Surrogate-model predictions

orthorhombic In₄Se₃(010)/orthorhombic YCuS₂(100) interface; estimated r2SCAN+rVV10; work of separation 0.52 J/m²
orthorhombic Bi₂SiO₅(100)/ilmenite-type CaSnO₃(101̄4) interface; estimated r2SCAN+rVV10; work of separation 1.55 J/m²
Be(0001) on HfO2(210) (polar orthorhombic hafnia structure); estimated r2SCAN+rVV10 (remark: this method failed a lab check: a work of adhesion's change between two substrates); work of separation 1.2 J/m²
bcc Nb(111)/cubic AlAs(111)A interface; estimated r2SCAN+rVV10 (remark: this method failed a lab check: work of separation); work of separation 3.23 J/m²
orthorhombic HfSi₂(010)/tetragonal Ta₂B(101) interface; estimated r2SCAN+rVV10; work of separation 4.75 J/m²
cubic BaF₂(111)/cubic ZnS(111)A interface; estimated r2SCAN+rVV10; work of separation 0.54 J/m²
Be(0001)/Si₂N₂O(110) interface; estimated r2SCAN+rVV10 (remark: this method failed its lab check); work of separation 1.62 J/m²
orthorhombic Y₃Ge₄(001)/trigonal Sc₂C(011̄1) interface; estimated r2SCAN+rVV10; work of separation 1.9 J/m²
hexagonal InN(101̄0)/zinc-blende BeTe(100) interface; estimated r2SCAN+rVV10; work of separation 2.07 J/m²
tetragonal YSi₂(001)/orthorhombic Nb₂C(100) interface; estimated r2SCAN+rVV10; work of separation 3.38 J/m²
C40 NbGe₂(101̄1)/cubic Li₂S(111) interface; estimated r2SCAN+rVV10 (remark: this method failed a lab check: work of separation); work of separation 0.62 J/m²
rutile RuO₂(100)/rock-salt TbTe(100) interface; estimated r2SCAN+rVV10; work of separation 3.09 J/m²
R-3m LiPb(11-20) on P42/mnm IrO2(100); estimated r2SCAN+rVV10; work of separation 2.56 J/m²
Fm-3m Rh(100) on R-3m Th3N4(0001); estimated r2SCAN+rVV10 (remark: this method failed a lab check: work of separation); work of separation 2.51 J/m²
Co(0001)/CaTiO₃(100) interface; estimated r2SCAN+rVV10 (remark: this method failed a lab check: a work of adhesion's change between two substrates); work of separation 1.29 J/m²
Pm-3m NdB6(111) on P-6m2 TaN(10-11); estimated r2SCAN+rVV10; work of separation 3.01 J/m²
rhombohedral Zr₃O(101̄1)/orthorhombic Cr₃C₂(001) interface; estimated r2SCAN+rVV10; work of separation 3.92 J/m²
L12 HfIr₃(111)/rhombohedral NaBiO₃(0001) interface; estimated r2SCAN+rVV10 (remark: this method failed a lab check: work of separation); work of separation 3.82 J/m²
monoclinic Sr₂Ru₃O₁₀(100)/cubic BaMoO₃(111) interface; estimated r2SCAN+rVV10; work of separation 3.21 J/m²
Ag(111)/Mo₂N(100) interface; estimated r2SCAN+rVV10 (remark: this method has passed no lab check, and failed one on pairs that react); work of separation 2.25 J/m²
cubic SrMg(100)/trigonal BaMg₂Sb₂(0001) interface; estimated r2SCAN+rVV10 (remark: this method failed a lab check: work of separation); work of separation 1.05 J/m²
hcp Os(0001)/rhombohedral RbNdO₂(0001) interface; estimated r2SCAN+rVV10 (remark: this method failed a lab check: work of separation); work of separation 0.61 J/m²
cubic SrZrO₃(110)/SiO₂(001) (P4₁2₁2) interface; estimated r2SCAN+rVV10; work of separation 2.87 J/m²
1T'-MoTe₂(001)/hexagonal Ti(0001) interface; estimated r2SCAN+rVV10; work of separation 2.09 J/m²